Approximate values from a learned model for materials that may not exist (not simulated directly).

Calculations on a Bi vacancy (V_Bi) in monoclinic Bi2ScAlO6 (P21/c, monoclinic) (in the growth that favours it most) with ML-r2SCAN with HSE06 band edges (remark: further charges may be stable) yield an energy of formation for net charge +1 with the electron chemical potential at the VBM of 3.56 eV.
Calculations on a H interstitial (H_i) in olivine-type Mg2GeSe4 (in the growth that favours it most) with ML-r2SCAN with HSE06 band edges (remark: further charges may be stable) yield an energy of formation for net charge +1 with the electron chemical potential at the VBM of 0.28 eV.
With ML-r2SCAN+rVV10 with HSE06 band edges, we obtain for substitutional Yb on the Ca site (Yb_Ca) in tetragonal CaO (P4/nmm, tetragonal) (in the growth that favours it most) (remark: further charges may be stable) an energy of formation for net charge +1 with the electron chemical potential at the VBM of -2.68 eV.
Calculations on substitutional F on the Te site (F_Te) in monoclinic BiTe2 (C2/m, monoclinic) (in the growth that favours it most) with ML-r2SCAN+rVV10 with HSE06 band edges (remark: further charges may be stable) yield an energy of formation for net charge +1 with the electron chemical potential at the VBM of 0.63 eV.
With ML-r2SCAN with HSE06 band edges, we obtain for substitutional Pb on the Bi site (Pb_Bi) in trigonal BiGaTeO6 (P312, trigonal) (in the growth that favours it most) (remark: further charges may be stable) an energy of formation for net charge +1 with the electron chemical potential at the VBM of 0.17 eV.
With ML-r2SCAN+rVV10 with HSE06 band edges, we obtain for a Be vacancy (V_Be) in cubic Be4Te3S (P-43m, cubic) (in the growth that favours it most) (remark: further charges may be stable) an energy of formation for net charge +1 with the electron chemical potential at the VBM of 2.32 eV.
Calculations on substitutional Mn on the Zr site (Mn_Zr) in ferroelectric orthorhombic ZrO2 (in the growth that favours it most) with ML-r2SCAN with HSE06 band edges (remark: further charges may be stable) yield an energy of formation for net charge +1 with the electron chemical potential at the VBM of 0.48 eV.
Calculations on substitutional Cr on the Cu site (Cr_Cu) in lisiguangite (BiCuPtS3) (in the growth that favours it most) with ML-r2SCAN with HSE06 band edges (remark: further charges may be stable) yield an energy of formation for net charge +1 with the electron chemical potential at the VBM of 0.71 eV.
With ML-r2SCAN with HSE06 band edges, we obtain for substitutional Te on the P site (Te_P) in cubic GaP (F-43m, cubic) (in the growth that favours it most) (remark: further charges may be stable) an energy of formation for net charge +1 with the electron chemical potential at the VBM of -0.24 eV.
With ML-r2SCAN+rVV10 with HSE06 band edges, we obtain for In on the Al site (In_Al) in orthorhombic Sr2InAlTe5 (Cmc21, orthorhombic) (in the growth that favours it most) (remark: further charges may be stable) an energy of formation for net charge +1 with the electron chemical potential at the VBM of 0.26 eV.
Calculations on substitutional Nb on the Hf site (Nb_Hf) in monoclinic K2MgHf2Te6 (C2/m, monoclinic) (in the growth that favours it most) with ML-r2SCAN+rVV10 with HSE06 band edges (remark: further charges may be stable) yield an energy of formation for net charge +1 with the electron chemical potential at the VBM of 0.16 eV.
With ML-r2SCAN with HSE06 band edges, we obtain for substitutional N on the O site (N_O) in orthorhombic Ca2Mg4Ti9O24 (Cmc21, orthorhombic) (in the growth that favours it most) (remark: further charges may be stable) an energy of formation for net charge +1 with the electron chemical potential at the VBM of 1.03 eV.
Calculations on a H interstitial (H_i) in trigonal Cu2SnSiS4 (P3121, trigonal) (in the growth that favours it most) with ML-r2SCAN with HSE06 band edges (remark: further charges may be stable) yield an energy of formation for net charge +1 with the electron chemical potential at the VBM of 0.76 eV.
Calculations on Cs on the La site (Cs_La) in rhombohedral CsLaMn3Bi9S20 (R3, rhombohedral) (in the growth that favours it most) with ML-r2SCAN with HSE06 band edges (remark: further charges may be stable) yield an energy of formation for net charge +1 with the electron chemical potential at the VBM of 1.16 eV.
With ML-r2SCAN with HSE06 band edges, we obtain for substitutional F on the O site (F_O) in trigonal Sc4In2O9 (P-3c1, trigonal) (in the growth that favours it most) (remark: further charges may be stable) an energy of formation for net charge +1 with the electron chemical potential at the VBM of -2.71 eV.
Calculations on substitutional S on the N site (S_N) in orthorhombic W2ON2 (Cmc21, orthorhombic) (in the growth that favours it most) with ML-r2SCAN with HSE06 band edges (remark: further charges may be stable) yield an energy of formation for net charge +1 with the electron chemical potential at the VBM of 1.57 eV.